# Approximate values from a learned model for possibly hypothetical materials

We ran ML-r2SCAN+rVV10 on two-layer ZrSeS (remark: this method failed a lab check) and found that its work of adhesion (W_ad) is 0.278 J m-2.